compound, functional, remark, Ec − EF at the interface [eV]
Rh(111)/InSe(0001) [P-6m2] stack, ML-r2SCAN+rVV10 with HSE06 band edges, this method failed a lab check, 0.07
HgIn(01-12)/BaAl2Te4(100) stack, ML-r2SCAN+rVV10 with HSE06 band edges, this method failed a lab check, 0.30
Pt(100)/CuAlS2(101) stack, ML-r2SCAN+rVV10 with HSE06 band edges, this method failed a lab check, 1.97
Hf(10-10)/TlAgTe(100) stack, ML-r2SCAN+rVV10 with HSE06 band edges, this method failed a lab check, 0.19